Predictions of a model fitted to DFT for materials that may not exist (not simulated directly):

a-SiSrON (38.1 at.% Si, 3.3 at.% Sr, 17 at.% O and 41.6 at.% N) by ML-r2SCAN (remark: a learned potential made the glass) => static relative permittivity εr 8.2
a-Se-Ta-Sn-Ge (12 at.% Ta, 7 at.% Sn and 4 at.% Ge, balance Se) by ML-r2SCAN (remark: a learned potential made the glass) => static relative permittivity εr 12.2
a-Zr-Ti-Si-O (cation ratio Zr:Ti:Si = 69:20:11) by ML-r2SCAN (remark: a learned potential made the glass) => static relative permittivity εr 21.5
amorphous Ge17Sb20Se63 by ML-r2SCAN (remark: a learned potential made the glass) => static relative permittivity εr 14.2
a-SiBAlON (24 at.% Si, 12.8 at.% B, 3.2 at.% Al, 36 at.% O and 24 at.% N) by ML-r2SCAN (remark: a learned potential made the glass) => static relative permittivity εr 5.29
a-Se-Ga-Sb (36 at.% Ga and 23 at.% Sb, balance Se) by ML-r2SCAN (remark: a learned potential made the glass) => static relative permittivity εr 18.3
amorphous La46Ti36Nb18 oxide by ML-r2SCAN (remark: a learned potential made the glass) => static relative permittivity εr 24.3
a-Se-S-Ge-Sb (26 at.% S, 18 at.% Ge and 13 at.% Sb, balance Se) by ML-r2SCAN (remark: a learned potential made the glass) => static relative permittivity εr 10.3
a-SiGeON (35.4 at.% Si, 5.3 at.% Ge, 15.4 at.% O and 43.9 at.% N) by ML-r2SCAN (remark: a learned potential made the glass) => static relative permittivity εr 7.8
amorphous Si70Al30 oxynitride with 16% N by ML-r2SCAN (remark: a learned potential made the glass) => static relative permittivity εr 5.58
amorphous tantalum germanium oxide (Ge/(Ta+Ge) = 0.34) by ML-r2SCAN (remark: a learned potential made the glass) => static relative permittivity εr 13.4
a-BMgON (24.9 at.% B, 23 at.% Mg, 35.4 at.% O and 16.7 at.% N) by ML-r2SCAN (remark: a learned potential made the glass) => static relative permittivity εr 7.7
amorphous silicon yttrium boron oxide (Y/(Si+Y+B) = 0.37, B/(Si+Y+B) = 0.19) by ML-r2SCAN (remark: a learned potential made the glass) => static relative permittivity εr 8.8
amorphous tantalum hafnium aluminum oxide (Hf/(Ta+Hf+Al) = 0.23, Al/(Ta+Hf+Al) = 0.16) by ML-r2SCAN (remark: a learned potential made the glass) => static relative permittivity εr 16.2
amorphous Hf76Si17Al7 oxynitride with 20% N by ML-r2SCAN (remark: a learned potential made the glass) => static relative permittivity εr 17.3
a-HfSiBMgON (14.3 at.% Hf, 14.3 at.% Si, 3.6 at.% B, 3.6 at.% Mg, 60.4 at.% O and 3.9 at.% N) by ML-r2SCAN (remark: a learned potential made the glass) => static relative permittivity εr 9.8
amorphous Zr49Hf31La20 oxide by ML-r2SCAN (remark: a learned potential made the glass) => static relative permittivity εr 22.8
melt-quenched amorphous (B₂O₃)₀.₆₅₃(GeO₂)₀.₁₈₂(SiO₂)₀.₁₆₅ by ML-r2SCAN (remark: a learned potential made the glass) => static relative permittivity εr 3.73
amorphous hafnium calcium oxide (Hf0.91Ca0.09O1.91) by ML-r2SCAN (remark: a learned potential made the glass) => static relative permittivity εr 18.6
a-Ti-S-Te-Zn (33 at.% S, 15 at.% Te and 10 at.% Zn, balance Ti) by ML-r2SCAN (remark: a learned potential made the glass) => static relative permittivity εr 21.7
amorphous Y47W47Si6 oxynitride with 40% N by ML-r2SCAN (remark: a learned potential made the glass) => static relative permittivity εr 18.2
a-Te-Nb (17 at.% Nb, balance Te) by ML-r2SCAN (remark: a learned potential made the glass) => static relative permittivity εr 30.6
a-SiLaBON (22.1 at.% Si, 8.8 at.% La, 5.9 at.% B, 56.8 at.% O and 6.3 at.% N) by ML-r2SCAN (remark: a learned potential made the glass) => static relative permittivity εr 8.8
amorphous zirconium barium aluminum oxide (Zr0.82Ba0.11Al0.07O1.855) by ML-r2SCAN (remark: a learned potential made the glass) => static relative permittivity εr 21.0
amorphous yttrium bismuth tantalum oxide (Bi/(Y+Bi+Ta) = 0.28, Ta/(Y+Bi+Ta) = 0.06) by ML-r2SCAN (remark: a learned potential made the glass) => static relative permittivity εr 21.2
a-Ge-Sb-Hf-B (19 at.% Sb, 17 at.% Hf and 11 at.% B, balance Ge) by ML-r2SCAN (remark: a learned potential made the glass) => static relative permittivity εr 23.4
a-S-Ge-Te (35 at.% Ge and 14 at.% Te, balance S) by ML-r2SCAN (remark: a learned potential made the glass) => static relative permittivity εr 9.5
a-Ge-Se (47 at.% Se, balance Ge) by ML-r2SCAN (remark: a learned potential made the glass) => static relative permittivity εr 21.3
amorphous Si63Ti25Ta12 oxide by ML-r2SCAN (remark: a learned potential made the glass) => static relative permittivity εr 7.02
a-Se-Ge-As-Nb (29 at.% Ge, 16 at.% As and 4 at.% Nb, balance Se) by ML-r2SCAN (remark: a learned potential made the glass) => static relative permittivity εr 12.4
a-Se-Ge-As (40 at.% Ge and 14 at.% As, balance Se) by ML-r2SCAN (remark: a learned potential made the glass) => static relative permittivity εr 16.0
amorphous zinc tin gallium oxide (Sn/(Zn+Sn+Ga) = 0.28, Ga/(Zn+Sn+Ga) = 0.22) by ML-r2SCAN (remark: a learned potential made the glass) => static relative permittivity εr 13.7